crystal & space group & case & functional & remark & result \\
\hline
langasite-type Ca$_{3}$Al$_{3}$NbSi$_{2}$O$_{14}$ & - & substitutional phosphorus impurity at the silicon site & ML-HSE06 & further charges may be stable & (1+/0) level relative to the valence band maximum 4.58 eV \\
strontium disulfide (SrS$_{2}$) & Pnma, No. 62 & (100) surface plane, from the bulk band edges & ML-HSE06 & - & VBM depth below vacuum 4.80 eV \\